Estimates from a network trained on simulations for possibly hypothetical materials:

[ML-r²SCAN] LiCa3Si2Sb5 (C2/c, no. 15): bulk modulus of elasticity = 37 GPa
[ML-r²SCAN] RhPdGa4Ge2 (P-6m2): bulk modulus of elasticity = 107 GPa
[ML-r²SCAN+rVV10] Ra4As2Te (R3c): bulk modulus of elasticity = 27 GPa
[ML-r²SCAN] WSn6Pt (Cmc2_1, no. 36): bulk modulus of elasticity = 76 GPa
[ML-r²SCAN] LiAg2Zn (Fm-3m): bulk modulus of elasticity = 80 GPa
[ML-r²SCAN+rVV10] Sc8Ga4As5Se3 (I-4, no. 82): bulk modulus of elasticity = 84 GPa
[ML-r²SCAN] Sr2LiGa3Ni3 (P-6m2): bulk modulus of elasticity = 58 GPa
[ML-r²SCAN+rVV10] KTl6SbRu4Cl24 (P2_1/c, no. 14): bulk modulus of elasticity = 18 GPa
[ML-r²SCAN] La2Sr (P6_3/mmc, no. 194): bulk modulus of elasticity = 20 GPa
[ML-r²SCAN] RhGe12Si16As3 (P1, no. 1): bulk modulus of elasticity = 86 GPa
[ML-r²SCAN] Ca4P2O (I4/mmm, no. 139): bulk modulus of elasticity = 66 GPa
[ML-r²SCAN+rVV10] Be11Cu6GeTe15 (P4/nmm, no. 129): bulk modulus of elasticity = 60 GPa
[ML-r²SCAN+rVV10] In7Se10 (R32, no. 155): bulk modulus of elasticity = 23 GPa
[ML-r²SCAN+rVV10] Ta2MoSe2S4 (R3m, no. 160): bulk modulus of elasticity = 40 GPa
[ML-r²SCAN] Ti14Al12FeB3W (I-4, no. 82): bulk modulus of elasticity = 132 GPa
[ML-r²SCAN] Sr2ScAl2Te4Pd8 (P4_2/mnm, no. 136): bulk modulus of elasticity = 79 GPa